formula	symmetry	functional	Young's modulus [GPa]
Fe32O35	P1	ML-r²SCAN+U	165